1. orthorhombic Sr3Cu4Al2 [Pccn]: ML-DFT (r2SCAN) imaginary part of the dielectric constant at a wavelength of 633 nm 13
2. orthorhombic CaIn2LaSe2 [Pmc2_1]: ML-r2SCAN+rVV10 imaginary part of the dielectric constant at a wavelength of 633 nm 12
3. tetragonal CaSiP [P4/nmm]: ML-DFT (r2SCAN) imaginary part of the dielectric constant at a wavelength of 633 nm 8
4. tetragonal Sr2Nb4PtBi3 [P-4m2]: ML-r2SCAN+rVV10 imaginary part of the dielectric constant at a wavelength of 633 nm 17
5. hexagonal PdCu6Au [P-6m2]: ML-DFT (r2SCAN) imaginary part of the dielectric constant at a wavelength of 633 nm 15
6. NbMo2Cu6 [C222]: ML-DFT (r2SCAN) imaginary part of the dielectric constant at a wavelength of 633 nm 31
7. cubic Hg6In2O [Fm-3m]: ML-DFT (r2SCAN) imaginary part of the dielectric constant at a wavelength of 633 nm 24
8. orthorhombic Ca3Y7P2 [Cmmm]: ML-DFT (r2SCAN) imaginary part of the dielectric constant at a wavelength of 633 nm 12